# A fitted model's guesses for possibly hypothetical materials

ML-r²SCAN gives TaAl₃ on an AlSb (110) substrate an interface energy E_int of 1.38 J m-2.
ML-r²SCAN predicts that ScRh on an InGaAs₂ (001) substrate has an interface energy E_int of 0.39 J m-2.
ML-r²SCAN predicts that Lu₃Si₅ on an InGaAs₂ (001) substrate has an interface energy E_int of 0.11 J m-2.
ML-r²SCAN gives Sc on an AlN (0001) substrate an interface energy E_int of -0.86 J m-2.
ML-r²SCAN gives YGa2 on GaP(001) an interface energy E_int of 0.32 J m-2.
ML-r²SCAN predicts that ScGa₃ on an AlAs (001) substrate has an interface energy E_int of 0.34 J m-2.
ML-r²SCAN predicts that Nb₅Si₃ on a GaN (101̄0) substrate has an interface energy E_int of 1.86 J m-2.
ML-r²SCAN predicts that CaMg2 on Ge(111) has an interface energy E_int of -0.52 J m-2.
ML-r²SCAN gives Zr₅Ge₃ on a H-terminated diamond (100) substrate an interface energy E_int of 1.89 J m-2.
ML-r²SCAN gives OsO₂ on a 6H-SiC (0001) substrate an interface energy E_int of -3.22 J m-2.
ML-r²SCAN gives TaSn2 on ZnS(110) an interface energy E_int of 0.84 J m-2.
ML-r²SCAN gives WN on a SiGe (110) substrate an interface energy E_int of -1.16 J m-2.